the Ca0.5Pb0.5SnO3/La0.5Bi0.5GaO3 heterojunction, coherently strained to (001)-oriented Ca0.5Pb0.5Zr0.5Ge0.5O3 was studied in an ML model of a dielectric-dependent hybrid + SOC (remark: this method failed a lab check), where its conduction band offset (La0.5Bi0.5GaO3 relative to Ca0.5Pb0.5SnO3) equals 0.60 eV.
La0.5Y0.5Al0.5Sc0.5O3/KTa0.5Nb0.5O3 on AgTa0.25Nb0.75O3(001) was studied in an ML model of a dielectric-dependent hybrid + SOC (remark: this method failed a lab check), where its conduction band offset (KTa0.5Nb0.5O3 relative to La0.5Y0.5Al0.5Sc0.5O3) equals -3.28 eV.
Sr0.5Ca0.5SnO3/KNbO3 on PbGeO3(001) was studied in an ML model of a dielectric-dependent hybrid + SOC (remark: this method failed a lab check), where its conduction band offset (KNbO3 relative to Sr0.5Ca0.5SnO3) equals -1.50 eV.
Within an ML model of a dielectric-dependent hybrid + SOC, Ba0.5Pb0.5Hf0.5Ti0.5O3/SrZrO3 on LaScO3(001) (remark: this method failed a lab check) is found to have a conduction band offset (SrZrO3 relative to Ba0.5Pb0.5Hf0.5Ti0.5O3) of 1.29 eV.
Within an ML model of a dielectric-dependent hybrid + SOC, the SrSn0.25Ti0.75O3/SrSnO3 heterojunction, coherently strained to (001)-oriented SrTiO3 (remark: this method failed a lab check) is found to have a conduction band offset (SrSnO3 relative to SrSn0.25Ti0.75O3) of 0.19 eV.
the SrZr0.5Ti0.5O3/SrZr0.5Ge0.5O3 heterojunction, coherently strained to (001)-oriented PrScO3 was studied in an ML model of a dielectric-dependent hybrid + SOC (remark: this method failed a lab check), where its conduction band offset (SrZr0.5Ge0.5O3 relative to SrZr0.5Ti0.5O3) equals 1.61 eV.
the SrSnO3/KTaO3 heterojunction, coherently strained to (001)-oriented AgTaO3 was studied in an ML model of a dielectric-dependent hybrid + SOC (remark: this method failed a lab check), where its conduction band offset (KTaO3 relative to SrSnO3) equals -0.43 eV.
β-Al0.75In0.25GaO3/β-Al0.75Ga1.25O3 on β-Al0.75Ga1.25O3(010) was studied in an ML model of a dielectric-dependent hybrid + SOC (remark: this method failed a lab check), where its conduction band offset (β-Al0.75Ga1.25O3 relative to β-Al0.75In0.25GaO3) equals 0.32 eV.
Within an ML model of a dielectric-dependent hybrid + SOC, the β-In0.25Ga1.75O3/β-Al0.25In0.5Ga1.25O3 heterojunction, coherently strained to (−201)-oriented β-AlGaO3 (remark: this method failed a lab check) is found to have a conduction band offset (β-Al0.25In0.5Ga1.25O3 relative to β-In0.25Ga1.75O3) of -0.04 eV.
Within an ML model of a dielectric-dependent hybrid + SOC, the BaSn0.75Ge0.25O3/La0.5Bi0.5Sc0.5Lu0.5O3 heterojunction, coherently strained to (001)-oriented KTa0.75Nb0.25O3 (remark: this method failed a lab check) is found to have a conduction band offset (La0.5Bi0.5Sc0.5Lu0.5O3 relative to BaSn0.75Ge0.25O3) of 2.64 eV.
Within an ML model of a dielectric-dependent hybrid + SOC, the BiInO3/YSc0.5In0.5O3 heterojunction, coherently strained to (001)-oriented BiScO3 (remark: this method failed a lab check) is found to have a conduction band offset (YSc0.5In0.5O3 relative to BiInO3) of 1.94 eV.
Within an ML model of a dielectric-dependent hybrid + SOC, the β-Al0.75Ga1.25O3/β-In0.25Ga1.75O3 heterojunction, coherently strained to (010)-oriented β-In0.25Ga1.75O3 (remark: this method failed a lab check) is found to have a conduction band offset (β-In0.25Ga1.75O3 relative to β-Al0.75Ga1.25O3) of -0.91 eV.
the SrTiO3/NaNbO3 heterojunction, coherently strained to (001)-oriented GdScO3 was studied in an ML model of a dielectric-dependent hybrid + SOC (remark: this method failed a lab check), where its conduction band offset (NaNbO3 relative to SrTiO3) equals -0.41 eV.
Within an ML model of a dielectric-dependent hybrid + SOC, the β-Al0.5In0.5GaO3/β-Al1.5Ga0.5O3 heterojunction, coherently strained to (−201)-oriented β-Al1.5Ga0.5O3 (remark: this method failed a lab check) is found to have a conduction band offset (β-Al1.5Ga0.5O3 relative to β-Al0.5In0.5GaO3) of 1.39 eV.
the β-Al0.5In0.5GaO3/β-Al0.25In0.25Ga1.5O3 heterojunction, coherently strained to (001)-oriented β-Al0.75Ga1.25O3 was studied in an ML model of a dielectric-dependent hybrid + SOC (remark: this method failed a lab check), where its conduction band offset (β-Al0.25In0.25Ga1.5O3 relative to β-Al0.5In0.5GaO3) equals 0.09 eV.
the PbTiO3/CaTiO3 heterojunction, coherently strained to (001)-oriented Ba0.5Sr0.5Sn0.25Ge0.75O3 was studied in an ML model of a dielectric-dependent hybrid + SOC (remark: this method failed a lab check), where its conduction band offset (CaTiO3 relative to PbTiO3) equals 0.29 eV.
Within an ML model of a dielectric-dependent hybrid + SOC, β-Al0.5In0.5GaO3/β-Al0.5In0.25Ga1.25O3 on β-Sc2O3(010) (remark: this method failed a lab check) is found to have a conduction band offset (β-Al0.5In0.25Ga1.25O3 relative to β-Al0.5In0.5GaO3) of 0.32 eV.
Within an ML model of a dielectric-dependent hybrid + SOC, the NaSbO3/PbHfO3 heterojunction, coherently strained to (001)-oriented LSAT (remark: this method failed a lab check) is found to have a conduction band offset (PbHfO3 relative to NaSbO3) of 1.26 eV.
Within an ML model of a dielectric-dependent hybrid + SOC, K0.5Ag0.5NbO3/KNbO3 on KTa0.25Nb0.75O3(001) (remark: this method failed a lab check) is found to have a conduction band offset (KNbO3 relative to K0.5Ag0.5NbO3) of -0.06 eV.
Within an ML model of a dielectric-dependent hybrid + SOC, the NaTaO3/KTaO3 heterojunction, coherently strained to (001)-oriented Ca0.5Pb0.5HfO3 (remark: this method failed a lab check) is found to have a conduction band offset (KTaO3 relative to NaTaO3) of -0.31 eV.
Within an ML model of a dielectric-dependent hybrid + SOC, LaAlO3/NaNbO3 on KTaO3(001) (remark: this method failed a lab check) is found to have a conduction band offset (NaNbO3 relative to LaAlO3) of -1.99 eV.
the SrHf0.5Ti0.5O3/SrTiO3 heterojunction, coherently strained to (001)-oriented LaAl0.5Ga0.5O3 was studied in an ML model of a dielectric-dependent hybrid + SOC (remark: this method failed a lab check), where its conduction band offset (SrTiO3 relative to SrHf0.5Ti0.5O3) equals -0.83 eV.
Within an ML model of a dielectric-dependent hybrid + SOC, the Sr0.5Pb0.5Zr0.75Hf0.25O3/PbZrO3 heterojunction, coherently strained to (001)-oriented AgNbO3 (remark: this method failed a lab check) is found to have a conduction band offset (PbZrO3 relative to Sr0.5Pb0.5Zr0.75Hf0.25O3) of -0.77 eV.
NaSbO3/La0.5Y0.5ScO3 on NaSbO3(001) was studied in an ML model of a dielectric-dependent hybrid + SOC (remark: this method failed a lab check), where its conduction band offset (La0.5Y0.5ScO3 relative to NaSbO3) equals 3.37 eV.
Within an ML model of a dielectric-dependent hybrid + SOC, the β-Al0.5Ga1.5O3/β-Al0.75In0.25GaO3 heterojunction, coherently strained to (001)-oriented β-Al0.75Ga1.25O3 (remark: this method failed a lab check) is found to have a conduction band offset (β-Al0.75In0.25GaO3 relative to β-Al0.5Ga1.5O3) of 0.00 eV.
the PbTiO3/KTa0.75Sb0.25O3 heterojunction, coherently strained to (001)-oriented Ba0.5Pb0.5Hf0.75Ti0.25O3 was studied in an ML model of a dielectric-dependent hybrid + SOC (remark: this method failed a lab check), where its conduction band offset (KTa0.75Sb0.25O3 relative to PbTiO3) equals 0.33 eV.
LaScO3/La0.5Y0.5ScO3 on LaInO3(001) was studied in an ML model of a dielectric-dependent hybrid + SOC (remark: this method failed a lab check), where its conduction band offset (La0.5Y0.5ScO3 relative to LaScO3) equals 0.00 eV.
Within an ML model of a dielectric-dependent hybrid + SOC, KTaO3/La0.5Bi0.5ScO3 on Sr0.5Pb0.5SnO3(001) (remark: this method failed a lab check) is found to have a conduction band offset (La0.5Bi0.5ScO3 relative to KTaO3) of 0.90 eV.
Within an ML model of a dielectric-dependent hybrid + SOC, the β-Al1.5In0.25Ga0.25O3/β-Al1.25Ga0.75O3 heterojunction, coherently strained to (001)-oriented β-Ga2O3 (remark: this method failed a lab check) is found to have a conduction band offset (β-Al1.25Ga0.75O3 relative to β-Al1.5In0.25Ga0.25O3) of 0.22 eV.
the β-Ga2O3/β-Al0.5In0.5GaO3 heterojunction, coherently strained to (001)-oriented β-Al1.5In0.5O3 was studied in an ML model of a dielectric-dependent hybrid + SOC (remark: this method failed a lab check), where its conduction band offset (β-Al0.5In0.5GaO3 relative to β-Ga2O3) equals -0.02 eV.
Sr0.5Ca0.5SnO3/LaGaO3 on SrZr0.5Ti0.5O3(001) was studied in an ML model of a dielectric-dependent hybrid + SOC (remark: this method failed a lab check), where its conduction band offset (LaGaO3 relative to Sr0.5Ca0.5SnO3) equals 1.66 eV.
Within an ML model of a dielectric-dependent hybrid + SOC, the K0.5Na0.5NbO3/LaYO3 heterojunction, coherently strained to (001)-oriented CaGeO3 (remark: this method failed a lab check) is found to have a conduction band offset (LaYO3 relative to K0.5Na0.5NbO3) of 3.72 eV.